BL Cd₂CuO₂Br₂ by ML-r2SCAN+rVV10 (remark: this method failed a lab check) -> work of separation 0.274 J/m²
BL MnSb₂F₁₂ by ML-r2SCAN+rVV10 (remark: this method failed a lab check) -> work of separation 0.279 J/m²
BL GeTe₂ by ML-r2SCAN+rVV10 (remark: this method failed a lab check) -> work of separation 0.334 J/m²
BL SnF₄ by ML-r2SCAN+rVV10 (remark: this method failed a lab check) -> work of separation 0.472 J/m²
BL Bi₂AsTe₂ by ML-r2SCAN+rVV10 (remark: this method failed a lab check) -> work of separation 0.336 J/m²
BL ZnC₄H₂O₄(H₂O)₂ by ML-r2SCAN+rVV10 (remark: this method failed a lab check) -> work of separation 0.621 J/m²
BL NiTe by ML-r2SCAN+rVV10 (remark: this method failed a lab check) -> work of separation 0.607 J/m²
BL AlGeTe by ML-r2SCAN+rVV10 (remark: this method failed a lab check) -> work of separation 0.241 J/m²
BL MoCdTeO₆ by ML-r2SCAN+rVV10 (remark: this method failed a lab check) -> work of separation 0.552 J/m²
bilayer ScPSe4 by ML-r2SCAN+rVV10 (remark: this method failed a lab check) -> work of separation 0.249 J/m²
BL Zr₂GaSe₃ by ML-r2SCAN+rVV10 (remark: this method failed a lab check) -> work of separation 0.370 J/m²
BL VAgP₂S₆ by ML-r2SCAN+rVV10 (remark: this method failed a lab check) -> work of separation 0.249 J/m²